Y2Ni4PdP3 in P-4m2, no. 115 was studied in ML-DFT-r2SCAN, where its estimated band gap equals 0.00 eV. Within ML-DFT-r2SCAN, Mg3Ga2O6 in Pmma, no. 51 is found to have a shear modulus of 93 GPa. Within ML-DFT-r2SCAN, amorphous W59B32Ti5Ta4 (remark: a learned potential made the glass) is found to have a formation energy of 0.02 eV/atom. YAuSn in P6_3mc, no. 186 was studied in ML-r²SCAN, from the Fermi surface, where its mean plasma frequency equals 1.37 eV. Within ML-DFT-r2SCAN, a-Ni–Si–B (29 at.% Ni, 59 at.% Si and 12 at.% B) (remark: a learned potential made the glass) is found to have a formation energy of 0.03 eV/atom. Within ML-r²SCAN0, CaPbF4 in P4/mmm is found to have a static dielectric constant of 13.4. CaSb2O6(10-11) [P-31m] covered by SrCl2(111) [Fm-3m], lattice match 4 was studied in ML-r²SCAN+rVV10 (remark: this method failed a lab check), where its work of separation equals 0.66 J/m². Rb2ICl in R-3m was studied in ML-r²SCAN+rVV10, where its mean electron effective mass equals 0.39 m_e. Nd3Au3Sb4 in P2_1/m, no. 11 was studied in ML-DFT-HSE06 (remark: 4f levels left out), where its estimated band gap equals 0.53 eV. Within ML-r²SCAN with HSE06 band edges, the point defect Ba_Sc in Ba3Sc2N4 in C2/c, no. 15 (remark: further charges may be stable) is found to have a transition level above valence band (0/-1) of 0.91 eV. Within ML-DFT-PBEsol, the (100) face of Sc3CSe2 in C2/m, no. 12 is found to have a surface energy of 0.74 J/m2. Within ML-r²SCAN+rVV10, AgZnInTe3 in Cc, no. 9 is found to have a mean electron effective mass of 0.087 m_e. Within ML-r²SCAN+rVV10, Sc7V8GaO32 in Cm, no. 8 is found to have a formation energy of -3.04 eV/atom. Within ML-r²SCAN on a learned potential's paths, sulfur vacancy (V_S) diffusion in S in Fd-3m, no. 227 (path: the easiest) is found to have a migration barrier of 0.70 eV. ordered Ba0.875Sr0.125NiF4 in P1, no. 1 was studied in ML-DFT-HSE06, where its estimated band gap equals 6.19 eV. AlCrMoO6 in P42nm was studied in ML-r²SCAN+U (remark: without LO-TO splitting), where its highest zone-center phonon frequency equals 844 cm-1.